Compound	Space group	Case	Theory	Remark	Result
LaF3	P63/mmc	-	ML-DFT (r2SCAN)	-	static dielectric constant 15
Hf$_6$Cu$_7$Al$_{16}$	Fm-3m, cubic	-	ML-DFT (PBEsol)	-	shear modulus μ 86 GPa
ZnIr$_3$Cu$_4$	Pmm2, orthorhombic	(001) surface	ML-DFT (r2SCAN)	-	E$_{surf}$ 1.6 J/m2
ScGe$_2$InGa	P-1, triclinic	-	ML-DFT (r2SCAN)	-	bulk modulus 70 GPa
amorphous Ca$_{81}$Mg$_{16}$La$_3$	-	-	ML-DFT (r2SCAN)	a learned potential made the glass	E$_{form}$ 0.1 eV atom⁻¹
BiGaO$_3$(010) with a ZrTe(10-11) overlayer	-	-	ML-r2SCAN+rVV10	this method failed a lab check	work of separation per unit area 2.0 J/m2
Tl$_4$Pa$_5$O$_{15}$	I4/mmm, tetragonal	-	ML-r2SCAN+rVV10	-	estimated electronic band gap 0.0 eV
Mg-doped W at 650 K	-	-	ML-DFT (r2SCAN)	-	free energy of solute segregation to grain boundaries -0.8 eV
WTiFeO$_6$	Pnnm, orthorhombic	-	ML-r2SCAN+U and HSE06	-	high-frequency relative permittivity 5.8
1L-WSe$_2$/Fe(110) interface	-	-	ML-r2SCAN+rVV10	-	work per unit area to rigidly separate the interface 1.2 J/m2
Pt2Ta9Te6	P-62m	-	ML-hybrid DFT (HSE06)	-	estimated electronic band gap 0.0 eV
Zn0.3125Cd0.6875Se/MgSe0.75Te0.25 on GaAs(001)	-	-	ML-HSE06+SOC	this method failed a lab check	VBO (first layer − the second layer) 0.1 eV
Ba3SnO	Pm-3m	Ba migration by the vacancy mechanism, charge: 2, path: the easiest	ML-r2SCAN on a learned potential's paths	-	E$_{mig}$ 0.7 eV
Sc$_2$Pt$_6$B	R-3m, rhombohedral	(10-17) surface	ML-DFT (r2SCAN)	-	vacuum work function 4.8 eV
NdRu2Se2	I4/mmm	-	ML-DFT (r2SCAN)	-	shear modulus μ 44 GPa
Pb3Ti on amorphous Al2O3	-	-	ML-DFT (r2SCAN)	a learned potential made the glass; this method failed a lab check	gate electrode EWF 4.0 eV
interface between W(110) and fluorite-structured ThO$_2$(110)	-	-	ML-r2SCAN+rVV10	this method failed a lab check	interface separation energy 1.5 J/m2
In$_{0.25}$Ga$_{0.75}$As–AlAs$_{0.5625}$Sb$_{0.4375}$ heterointerface, coherently strained to (001)-oriented GaAs	-	-	ML-HSE06+SOC	this method failed a lab check	VBO (first layer − the second layer) -0.1 eV
Zn$_2$MnTa$_2$S$_8$	C2/c, monoclinic	Va$_\text{Zn}$ migration, ion charge: 2, path: the easiest	ML-r2SCAN+U on a learned potential's paths	-	E$_{mig}$ 0.8 eV
BiO$_6$F$_5$	C2/m, monoclinic	vacant oxygen site	ML-DD-RSH-CAM	further charges may be stable	(0/1-) thermodynamic transition level above the valence band edge 5.1 eV
SrMg$_2$H$_6$	P4/mmm, tetragonal	-	ML-DFT (r2SCAN)	-	conduction-band effective mass 0.4 m_0
amorphous Y70W30 oxynitride with 22% N	-	-	ML-r2SCAN with HSE06's shift	a learned potential made the glass; this method failed a lab check	estimated optical band gap E$_g$ from the Tauc plot 3.6 eV
BaAg$_2$GeTe$_4$	I-42m, tetragonal	-	ML-hybrid DFT (HSE06)	without LO-TO splitting	highest phonon wavenumber at q = 0 (without LO–TO splitting) 218 cm^-1
RuAg3	I4/mmm	-	ML-DFT (r2SCAN)	-	resistivity ρ at 300 K 10 uOhm cm